Calculated results with some random noise added

We ran approximate r²SCAN on F migration by the interstitial mechanism in NiSi2 (Fm-3m) (fluorite-type) and found that its Em (3D) is 0.67 eV.

We ran approximate HSE on a Mg_Si-C_Si pair in β-Si3N4 (P63/m, #176) and found that its (0/−) acceptor level above the valence band is 2.1 eV.

We ran approximate HSE on a N_O-C_O pair in low quartz (SiO2) and found that its E_bind (positive means attraction) for neutral pair from neutral constituents is 2.92 eV.

We ran approximate HSE on a V_Si-P_Si pair in zircon-type HfSiO4 (remark: P_Si–v_Si(-3) may not be converged; P_Si–v_Si can rearrange into a lower defect; v_Si(-4) may not be converged; v_Si can rearrange into a lower defect) and found that its E_bind (positive means attraction) for (P_Si-V_Si)′′′ from P_Si• + V_Si′′′′ is 0.8 eV.

When C_O in m-ZrO2 is calculated with approximate HSE (remark: C_O(+6) may not be converged; the host may rearrange around C_O(+4)), the (6+/4+) transition level above the valence band is 2.09 eV.

When Ni migration by the interstitial mechanism in Al2O3 (R-3c) (corundum, charge +2, unpaired electrons: 2) is calculated with approximate r²SCAN (remark: By the program's test, r2SCAN's top is a crossing of two electronic states, and not a smooth saddle), the Em (3D) is 3.36 eV.

When F on Te's site next to a vacancy of Cd in zinc-blende CdTe (F-43m) is calculated with approximate HSE, the E_bind (positive means attraction) for EF at midgap is 1.21 eV.

When S migration by the interstitial mechanism in LiTaO3 (R3c) (rhombohedral, charge +2) is calculated with approximate r²SCAN, the Em (3D) is 1.25 eV.

When Sr on Hf's site next to Ti on Hf's site in HfZrO4 (Pc) (an ordered alloy) is calculated with approximate HSE (remark: the host may rearrange around Sr_Hf–Ti_Hf(0)), the E_bind (positive means attraction) for (Sr_Hf-Ti_Hf)× from Sr_Hf× + Ti_Hf× is 0.4 eV.

When a H_i-Zn_Sn pair in rutile SnO2 (P42/mnm, #136) is calculated with approximate HSE (remark: the host may rearrange around Zn_Sn–H_i(+1)), the E_bind (positive means attraction) for (Zn_Sn-H_i)• from Zn_Sn× + H_i• is 0.76 eV.

When a C_i-S_C pair in 4H-SiC (P63mc, #186) is calculated with approximate HSE (remark: S_C–C_i(+3) is lower with its parts further apart; the host may rearrange around S_C–C_i(+3)), the E_bind (positive means attraction) for EF at the VBM is -2.59 eV.

We ran approximate HSE on a Cl_O-Al_Zn pair in wurtzite ZnO and found that its E_bind (positive means attraction) for (Al_Zn-Cl_O)•• from Al_Zn• + Cl_O• is -1.1 eV.

When a Sn_Hf-Sc_Hf pair in monoclinic HfO2 (P21/c, #14) is calculated with approximate HSE, the (2+/0) transition level above the valence band is 0.17 eV.

We ran approximate HSE on a H_i-V_Sn pair in α-SnO and found that its E_bind (positive means attraction) for (V_Sn-H_i)′ from V_Sn′′ + H_i• is 1.93 eV.

When a H_i-P_Si pair in ZrSiO4 (I41/amd, #141) is calculated with approximate HSE, the (0/2−) transition level above the valence band is 6.16 eV.

When interstitial calcium (Ca_i) diffusion in anatase TiO2 (I41/amd, #141) (+2 charge state) is calculated with approximate HSE, the Em (3D) is 0.89 eV.

We ran approximate r²SCAN on interstitial silver (Ag_i) diffusion in bixbyite In2O3 (Ia-3, #206) (+1 charge state) and found that its Em (3D) is 1.52 eV.

When a H_i-P_Ge pair in quartz-type GeO2 is calculated with approximate HSE (remark: the host may rearrange around P_Ge–H_i(0)), the (2+/0) transition level above the valence band is 4.05 eV.

We ran approximate HSE on a N_i-S_N pair in wurtzite AlN (P63mc, #186) (remark: S_N–N_i(+4) has rearranged away from the named sites; S_N–N_i(+4) may not be converged; the host may rearrange around S_N–N_i(+2)) and found that its (4+/2+) transition level above the valence band is -0.05 eV.

We ran approximate HSE on a V_O-V_Al pair in rhombohedral perovskite LaAlO3 and found that its E_bind (positive means attraction) for (V_Al-V_O)′ from V_Al′′′ + V_O•• is 2.39 eV.

When a N_O-N_O pair in cubic Sc2O3 is calculated with approximate HSE, the (3+/2+) triple donor level above the valence band is 1.16 eV.

We ran approximate HSE on interstitial palladium (Pd_i) diffusion in β-Ga2O3 (C2/m, #12) (neutral) and found that its migration energy along [0 1 0] is 0.2 eV.

When Ga migration by the interstitial mechanism in BAs (F-43m) (zinc-blende, charge +1) is calculated with approximate r²SCAN (remark: r2SCAN's barrier changed by -0.38 eV from the smaller supercell to the larger, so it may not be converged in the cell's size; In r2SCAN a form with the displaced host atom further from the guest, or the host further rearranged, lies up to 0.8 eV below the lowest compact form; The lowest form's or the saddle's largest moves, in the smaller cell and then in HSE06, add up to over 0.8 Å, so HSE06's value is less sure), the Em (3D) is 1 eV.

When a B_Mg-B_Mg pair in periclase (MgO) is calculated with approximate HSE, the (0/−) acceptor level above the valence band is 6.75 eV.

When a H_i-V_In pair in InGaZnO4 (P2/m, #10) (chemically ordered alloy) is calculated with approximate HSE, the (−/2−) double acceptor level below the conduction band is 1.82 eV.

When Ca on Ga's site next to a vacancy of N in wurtzite GaN (P63mc) is calculated with approximate HSE, the E_bind (positive means attraction) for neutral pair from neutral constituents is 3.99 eV.

We ran approximate HSE on a vacancy of As next to interstitial H in zinc-blende GaAs (F-43m) (remark: v_As–H_i can rearrange into a lower defect; v_As can rearrange into a lower defect) and found that its E_bind (positive means attraction) for (V_As-H_i)•• from V_As• + H_i• is 1.39 eV.

We ran approximate r²SCAN on the niobium–vacancy pair moving on the tantalum sublattice in bcc Ta (Im-3m, #229) and found that its Em (3D) is 1.03 eV.

We ran approximate HSE on a V_In-S_As pair in CuAu-I ordered InGaAs2 (chemically ordered alloy) and found that its (−/2−) double acceptor level above the valence band is 0.47 eV.

When Si_B in hexagonal BN is calculated with approximate HSE, the (+/0) donor level above the valence band is 3.86 eV.

We ran approximate HSE on a H_i-Ga_Si pair in zinc-blende SiGe (F-43m, #216) (chemically ordered alloy) and found that its E_bind (positive means attraction) for neutral pair from neutral constituents is 1.25 eV.

We ran approximate HSE on Cl on S's site next to Na on Zn's site in zinc-blende ZnS (F-43m) and found that its E_bind (positive means attraction) for neutral pair from neutral constituents is 4.08 eV.